Machine-learning estimates, not calculations

estimated r2SCAN+rVV10 gives P63/mmc VP(10-10) on F-43m SiC(111)B (remark: this method failed a lab check: work of separation) a work per unit area to separate the interface into two free surfaces of 2.38 J m-2. estimated r2SCAN+rVV10 gives I41/amd NbBO4(110) on P42/mnm GeO2(100) a work per unit area to separate the interface into two free surfaces of 2.23 J m-2. estimated r2SCAN+rVV10 predicts that the Sc₅Si₃(0001)/Ga(100) interface has a work per unit area to separate the interface into two free surfaces of 2.89 J m-2. estimated r2SCAN+rVV10 predicts that the Co₂Al₉(101)/Tc(0001) interface has a work per unit area to separate the interface into two free surfaces of 4.01 J m-2. estimated r2SCAN+rVV10 predicts that Sb(0001)/N-terminated tungsten carbide-type TaN(101̄2) (remark: this method has passed no lab check, and failed one on pairs that react) has a reversible work per unit area to separate the interface into two free surfaces of 0.53 J m-2. estimated r2SCAN+rVV10 gives P-31m Ta2N(10-10) on Fddd TiGe2(111) a work per unit area to separate the interface into two free surfaces of 3.12 J m-2. estimated r2SCAN+rVV10 predicts that the hexagonal Co(0001)/MgAg(110) interface has a work per unit area to separate the interface into two free surfaces of 2.77 J m-2. estimated r2SCAN+rVV10 gives the TbHg(100)/Cu₂ZnSnS₄(100) interface (remark: this method failed a lab check: work of separation) a work per unit area to separate the interface into two free surfaces of 3.4 J m-2. estimated r2SCAN+rVV10 gives R-3c Zr3O(0001) on R-3m Ba3P2O8(0001) (remark: this method failed a lab check: work of separation) a work per unit area to separate the interface into two free surfaces of 0.55 J m-2. estimated r2SCAN+rVV10 predicts that the Mo₃Ge(100)/NaInSe₂(112̄0) interface (remark: this method failed a lab check: work of separation) has a work per unit area to separate the interface into two free surfaces of 1.98 J m-2. estimated r2SCAN+rVV10 predicts that Fm-3m CaF2(110) on Pnma GdGaO3(001) has a work per unit area to separate the interface into two free surfaces of 1.55 J m-2. estimated r2SCAN+rVV10 predicts that the ZnO(101̄0)/HgCdO₂(100) interface has a work per unit area to separate the interface into two free surfaces of 0.94 J m-2. estimated r2SCAN+rVV10 gives the Zr(101̄0)/PtTe(0001) interface a work per unit area to separate the interface into two free surfaces of 2.34 J m-2. estimated r2SCAN+rVV10 gives the Au(100)/CsCuO(010) interface (remark: this method failed a lab check: work of separation) a work per unit area to separate the interface into two free surfaces of 0.55 J m-2. estimated r2SCAN+rVV10 predicts that the Y₂C(0001)/AlN(0001)A interface (remark: this method failed a lab check: work of separation) has a work per unit area to separate the interface into two free surfaces of 3.41 J m-2. estimated r2SCAN+rVV10 gives the La₂BiO₂(103)/Y₃Ge₄(001) interface a work per unit area to separate the interface into two free surfaces of 1.26 J m-2.